Approximate values from a learned model for possibly hypothetical materials

crystal  symmetry  method  index of refraction at 589 nm for light polarized perpendicular to the c-axis
Ag2GaAlO4  I-4  ML-r2SCAN+rVV10 shifted to the HSE06 gap  2.07
rhombohedral MgCdSeTe  R3m  ML-r2SCAN+rVV10 shifted to the HSE06 gap  2.62
hexagonal Rb<sub>6</sub>CaO<sub>4</sub>  P6<sub>3</sub>mc  ML-r2SCAN shifted to the HSE06 gap  1.82
trigonal AgPdIO<sub>6</sub>  P-31c  ML-r2SCAN shifted to the HSE06 gap  3.50
tetragonal PbGaO<sub>2</sub>Cl  I4mm  ML-r2SCAN+rVV10 shifted to the HSE06 gap  2.16
trigonal MgZnMnCl<sub>6</sub>  P-31c  ML-r2SCAN+U shifted to the HSE06 gap  1.84
tetragonal LiK<sub>2</sub>PO<sub>4</sub>  I-4  ML-r2SCAN shifted to the HSE06 gap  1.57
rhombohedral Ra<sub>3</sub>GdRhO<sub>6</sub>  R-3c  ML-r2SCAN shifted to the HSE06 gap  2.15